Machine-learning estimates, not calculations

According to estimated r2SCAN+rVV10, Y2BiO2(001) [I4/mmm] grown on PrMg2(100) [Fd-3m] has a work of separation of 2.2 J/m².